Learned estimates of DFT results for possibly hypothetical materials (not simulated directly)

ML-r2SCAN meta-GGA run on Na2Ac2InNi3Ag2 [Pm, No. 6] finished: modulus of elasticity in shear = 17.4 GPa
ML-r2SCAN meta-GGA run on Sc8CoSn2 [Immm] finished: modulus of elasticity in shear = 38.6 GPa
ML-r2SCAN meta-GGA run on Cu4MoO2 [I4/mmm, No. 139] finished: modulus of elasticity in shear = 37.7 GPa
ML-r2SCAN+rVV10 run on SrMg2As2 [I4/mmm, No. 139] finished: modulus of elasticity in shear = 25.5 GPa
ML-r2SCAN meta-GGA run on SnPd6Mg [P4/mmm, No. 123] finished: modulus of elasticity in shear = 43.0 GPa
ML-r2SCAN meta-GGA run on Na2Si2P3 [Ibam, No. 72] finished: modulus of elasticity in shear = 18.5 GPa
ML-r2SCAN+U+rVV10 run on Mn5HfO12 [C2/m, No. 12] finished: modulus of elasticity in shear = 53 GPa
ML-r2SCAN meta-GGA run on CsZr12C8Se8 [P63/mmc, No. 194] finished: modulus of elasticity in shear = 30.7 GPa